Predictions of a model fitted to DFT for possibly hypothetical materials (not first-principles results)

According to ML-r2SCAN+rVV10, Cs₂PdI₂Br₂ (#25) has a mean lattice thermal conductivity with one isotope of each element at 300 K by the Boltzmann equation in r2SCAN of 0.38 W/(m K).
At the ML-r²SCAN level, amorphous SiO2/HfO2 with an oxide layer of 75% Ho and 25% Zr (remark: a learned potential made the glass; this method failed a lab check; the HfO2 is largely crystalline) shows a threshold shift of -0.278 V.
According to ML-r2SCAN+rVV10, Ca₄Al₆O₁₃ (100) [I-43m] on GeTe (11-20) [R3m] (remark: this method failed a lab check) has a work of separation of 0.55 J/m².
At the ML-r2SCAN+rVV10 level, TiAl (001) [P4/mmm] on SiGe (110) [F-43m] (remark: this method failed a lab check) shows a work of separation of 3.92 J/m².
According to ML-LDA, the (111) surface of PdPtCu (#107) has a work function of 5.52 eV.
At the ML-r2SCAN+rVV10 level, Os(0001) on Sn-ended CaSnO3(010) (orthorhombic perovskite structure) (remark: this method failed a lab check) shows a work of separation of 2.44 J/m².
According to ML-r2SCAN+rVV10 with HSE06 band edges, CuZn (110) deposited on matlockite-type BiOCl (001) has an electron barrier of 0.16 eV.
At the ML-r2SCAN with HSE06 band edges level, a VNi₂Ga/CdSe (0001) stack (remark: this method failed a lab check) shows an electron barrier of -0.39 eV.
According to ML-r2SCAN with HSE06's shift, amorphous Si70Ge30 oxide (remark: a learned potential made the glass; this method failed a lab check) has an estimated Tauc gap of 5.95 eV.
At the ML-r2SCAN+rVV10 level, Ba₆As₂PCl₃ (#12) shows an electron effective mass of 0.49 electron masses.
According to ML-RPBE, the (103) surface of Cs₃Sr₂Br₇ (#139) has an adsorption energy of S by RPBE of 0.72 eV.
At the ML-r2SCAN+rVV10 level, Sb (0001) deposited on Sn-terminated 211 MAX-type Zr₂SnC (0001) (remark: this method failed a lab check) shows a work of separation of 0.79 J/m².
According to ML-r²SCAN, Cu in dilute solid solution in Pd (#225) has a heat of solution from its element of -0.19 eV.
According to ML-r²SCAN, KCo₂Cr₃S₈ (#12) has a bulk modulus of 63 GPa.
At the ML-r2SCAN+rVV10 level, Zn₃AsSe₆ (#2) shows a mean lattice thermal conductivity with one isotope of each element at 300 K by the Boltzmann equation in r2SCAN of 1.20 W/(m K).
At the ML-r²SCAN level, ScMnNiZn (#216) shows a formation energy of -0.28 eV per atom.
According to ML-r²SCAN, the (311) surface of Zn₅In₅Ga₂ (#12) has a surface energy of 0.46 J/m².
At the ML-r²SCAN level, a-Nb₂O₅-Lu₂O₃-HfO₂-TiO₂ (30.8 mol% HfO₂, 19.2 mol% Lu₂O₃ and 15.4 mol% TiO₂, balance Nb₂O₅) (remark: a learned potential made the glass) shows a static dielectric constant of 19.8.
According to ML-r2SCAN+rVV10 with HSE06 band edges, single-layer SnSe in contact with Ir (110) (remark: this method failed a lab check) has an electron barrier of 0.58 eV.
At the ML-r2SCAN+rVV10 with HSE06 band edges level, a Zr₃O (0001) [R-3c] contact on Ba₄Sb₂O (001) [I4/mmm] (remark: this method failed a lab check) shows an electron barrier of -0.17 eV.
According to ML-r²SCAN, MoPt₂Cu (#65) has a shear modulus of 112 GPa.
At the ML-r²SCAN level, K6AlCuGeAs4 (P2/m) shows a bulk modulus of 21.7 GPa.
According to ML-r2SCAN+rVV10, Ag (001) deposited on anti-CdI2-type Nb₂C (01−12) (remark: this method failed a lab check) has a work of separation of 2.54 J/m².
At the ML-r2SCAN+rVV10 with HSE06 band edges level, a PtCoO₂ (0001) [R-3m] contact on GaN (110) [F-43m] (remark: this method failed a lab check) shows an electron barrier of 1.21 eV.
At the ML-HSE06 + SOC level, the AlAsP (P content 50%)/AlGaAs (Al content 81.25%) heterojunction, strained to Ge (110) (remark: this method failed a lab check) shows a hole barrier from the first layer into the second of -0.29 eV.
At the ML-r²SCAN level, ZnIn3S4 (R-3m) (remark: without LO-TO splitting) shows a highest zone-center phonon of 308 cm⁻¹.
According to ML-r²SCAN, Al₃Cu/ZrO₂ (remark: a learned potential made the glass; this method failed a lab check) has an effective work function of 3.62 eV.
According to ML-r²SCAN, Y₂ZnSeO₆ (#15) has an electron effective mass of 1.64 electron masses.
At the ML-HSE06 level, a Sb-for-Se substitution in Zn₂SeO (#14) (remark: further charges may be stable) shows a transition level above valence band (0/-1) of 1.04 eV.
According to ML-r²SCAN, ScMn₂B₆ (#71) has a formation energy of -0.51 eV per atom.
At the ML-r²SCAN level, FeIn₂S₄ (#227) (remark: without LO-TO splitting) shows a highest zone-center phonon of 337 cm⁻¹.
According to ML-RPBE, the (110) surface of TaAuSe (Fddd) has an adsorption energy of O by RPBE of -1.07 eV.